## NaSrGaF6 [R3m]
ML-r2SCAN results
electron effective mass: 0.59 m_e

## Li3Mn2Al3O8 [R-3m]
ML-r²SCAN+U results
electron effective mass: 0.50 m_e